These calculated values have been blurred a little, so none is exact

approximate HSE06 run on ZrSiO4 (I41/amd), interstitial B [+3], zircon-type finished: migration energy (along [0 0 1]) = 0.96 eV
approximate r2SCAN run on InGaZnO4 (P2/m), migration of interstitial Zr, ordered crystalline, charge +4 (remark: In r2SCAN a form with the displaced host atom further from the guest, or the host further rearranged, lies up to 0.9 eV below the lowest compact form) finished: kinetic barrier to long-range diffusion (along [0 1 0]) = 1.62 eV
approximate r2SCAN run on bixbyite Y2O3, S atom at an interstitial site [+2] finished: kinetic barrier to long-range diffusion (in all three dimensions) = 0.96 eV
approximate HSE06 run on germanium, Bi on the Ge site paired with a Ge vacancy in the -2 charge state, unpaired electrons: 1 (remark: At the lowest form or the saddle a carrier is only weakly bound, and spreads over much of the supercell; The program warned of excitonic_instability at the lowest form or on the highest hop, so an electronic state may not be the lowest) finished: activation energy for migration (in all three dimensions) = 1.59 eV
approximate HSE06 run on Al2O3 (R-3c), Li in interstitial configuration in charge state +1, corundum finished: hopping barrier for long-range diffusion (within the (0 0 1) plane) = 2.12 eV
approximate r2SCAN run on Mo, vacancy-assisted Ga on Mo sites (with V_Mo), bcc finished: rate-limiting migration barrier (in all three dimensions) = 1.61 eV
approximate r2SCAN run on Pt, Ti_Pt–V_Pt pair, fcc (remark: The lowest form has the vacancy as far from the guest as the definition allows, so they may repel, and be kept together only by the definition) finished: hopping barrier for long-range diffusion (in all three dimensions) = 1.93 eV
approximate HSE06 run on Sc2O3 (Ia-3), vacancy-mediated Y diffusion, bixbyite, on Sc's site, paired with a vacancy of Sc, charge -3 finished: migration barrier (along [1 1 -1]) = 2.81 eV
approximate r2SCAN run on WS2 (P63/mmc), N hopping via vacancies, bulk 2H, on S's site, paired with a vacancy of S, charge +1 finished: migration enthalpy (within the (0 0 1) plane) = 3.72 eV
approximate r2SCAN run on zinc-blende InP, Ga on In moving with a neighbouring V_In carrying total charge -3 finished: energy barrier for diffusion (excluding formation) (in all three dimensions) = 2.64 eV
approximate HSE06 run on β-Ga2O3, +5 state of Sb atom at an interstitial site (remark: r2SCAN's barrier changed by +0.42 eV from the smaller supercell to the larger, so it may not be converged in the cell's size; In r2SCAN a form with the displaced host atom further from the guest, or the host further rearranged, lies up to 0.7 eV below the lowest compact form; The r2SCAN search in 90 sites also met a path whose top is at only about 1.3 eV) finished: energy barrier for diffusion (excluding formation) (along [0 0 1]) = 1.71 eV
approximate r2SCAN run on Si2N2O (Cmc21), interstitial Au diffusion, orthorhombic, charge +1 finished: activation energy for migration (along [0 0 1]) = 0.57 eV